TlIrNb [P-62m, hexagonal] by ML-r²SCAN → Debye temperature 250 K
AlNi2Si2 [P-3m1, trigonal] by ML-r²SCAN → Debye temperature 568 K
MoNiPt2 [P4/mmm] by ML-r²SCAN → Debye temperature 378 K
Pd3Co [P4/nmm, tetragonal] by ML-r²SCAN → Debye temperature 336 K
Rh2Ni3La [P6/mmm, hexagonal] by ML-r²SCAN → Debye temperature 342 K
Pd2EuSb2 [I4/mmm, tetragonal] by ML-r²SCAN → Debye temperature 203 K
RuIrGa3In5Al2Sr3 [P4/mmm, tetragonal] by ML-r²SCAN → Debye temperature 263 K
MoFe2Mg3Cs2O14 [Cm, monoclinic] by ML-r²SCAN → Debye temperature 334 K
Ba6Y2As8PdRh2 [P4mm, tetragonal] by ML-r²SCAN → Debye temperature 214 K
Pt2Ni6Cu5Ti15Ta4 [P-4m2, tetragonal] by ML-r²SCAN → Debye temperature 387 K
Ir4In3Ti [Pmmn, orthorhombic] by ML-r²SCAN → Debye temperature 294 K
Hf2TaIr2 [Immm] by ML-r²SCAN → Debye temperature 250 K
ScPt3B [Pm-3m] by ML-r²SCAN → Debye temperature 260 K
Pt3La [Pm-3m, cubic] by ML-r²SCAN → Debye temperature 227 K
Be2MgBaAs6 [P-3m1, trigonal] by ML-r2SCAN+rVV10 → Debye temperature 301 K
AuPd6V2 [C2/m, monoclinic] by ML-r²SCAN → Debye temperature 326 K
SnZr2Te6 [P-31m, trigonal] by ML-r2SCAN+rVV10 → Debye temperature 164 K
Sr2Ag4Si3Sn [P-4m2] by ML-r²SCAN → Debye temperature 256 K
Bi2ZnSr [I4/mmm, tetragonal] by ML-r2SCAN+rVV10 → Debye temperature 183 K
AlRh4Mg2Ge [P4/mmm, tetragonal] by ML-r²SCAN → Debye temperature 473 K
FeAlK2O4 [P-1, triclinic] by ML-r²SCAN → Debye temperature 393 K
Nb4BeSc2Zr2Y2B12 [P-6, hexagonal] by ML-r²SCAN → Debye temperature 753 K
Ga2AgSr3 [Cmmm, orthorhombic] by ML-r²SCAN → Debye temperature 211 K
CoFrP [Pnma, orthorhombic] by ML-r²SCAN → Debye temperature 167 K
PbZnTl2Ba2N6O15 [Pm, monoclinic] by ML-r²SCAN → Debye temperature 230 K
IrAu5Ga [P4/mmm, tetragonal] by ML-r²SCAN → Debye temperature 164 K
BiMnDy [P-62m, hexagonal] by ML-r²SCAN → Debye temperature 217 K
Ga2Ir2MgY [P-3m1, trigonal] by ML-r²SCAN → Debye temperature 312 K
W3Al2Ti2 [I4cm, tetragonal] by ML-r²SCAN → Debye temperature 383 K
BaAg2FeV2O8 [P-3] by ML-r2SCAN+U → Debye temperature 323 K
KAgCl4 [Pna2_1, orthorhombic] by ML-r²SCAN → Debye temperature 171 K
Ti6PdBi2 [P-62m] by ML-r²SCAN → Debye temperature 302 K